Estimated by a model fitted to DFT

| crystal | method | work of separation [J/m²] |
|---|---|---|
| tetragonal Mo$_5$Si$_3$(101)/orthorhombic RuB$_2$(001) stack | ML-predicted r2SCAN+rVV10 | 4.4 |